Estimates, from a fitted model

For each compound: ML-estimated shear modulus [GPa]; ML-estimated melting point [K]; ML-estimated thermal conductivity κ [W/(cm K)]
Er2Zn3Ag9P7 [P-6, hexagonal] = 36 1200 0.0276
GaNbIn = 69 1400 0.110
Ti3Al1.1C1.62N0.18 = 120 2300 0.297
AlSb0.1P0.9 = 46 2000 0.198
Sr2Ca3FeGe3N8 = 52 1600 0.0248
Zr0.25Ta0.75C0.994 = 210 3900 0.413
ZrZnFe2Sb2 = 49 1400 0.0435
Sb0.97Bi0.03 = 22 800 0.139
Bi3W2Cl21 = 7.4 490 0.0066
Na0.968Ca0.032Al0.95Zn0.05Si2O6 = 80 1600 0.054
PrVS4 [I41/amd, tetragonal] = 20 1400 0.0188
Ti6AlGeC4 = 130 2500 0.268
TaTiV = 40 1900 0.155
Sc3Ta3Mn2Ni6O22 = 90 1900 0.0300
Cs2B4O7 = 20 970 0.0249
Nb5N3 = 140 2500 0.251